Approximate values from a learned model for known or invented materials.

K3NaIn2Br6 (C2/m)
functional: ML-r²SCAN+rVV10
width of the largest phonon bandgap: 2 cm⁻¹

samarium disilicate (P4₁2₁2, no. 92)
functional: ML-r²SCAN
width of the largest phonon bandgap: 182 cm⁻¹

TiY₂O₅ (Pnma, no. 62)
functional: ML-r²SCAN
width of the largest phonon bandgap: 44 cm⁻¹

CrZn₂N₃ (Cmc2₁, no. 36)
functional: ML-r²SCAN
width of the largest phonon bandgap: 88 cm⁻¹

Be₂Si₂As₃P (C2, no. 5)
functional: ML-r²SCAN
width of the largest phonon bandgap: 99 cm⁻¹

Cr₃W (Fm3̄m, no. 225)
functional: ML-r²SCAN
width of the largest phonon bandgap: 5 cm⁻¹

Ni3NbC4 (Cmmm)
functional: ML-r²SCAN
width of the largest phonon bandgap: 420 cm⁻¹

Si₄Te₄As₆PN (C2, no. 5)
functional: ML-r²SCAN
width of the largest phonon bandgap: 288 cm⁻¹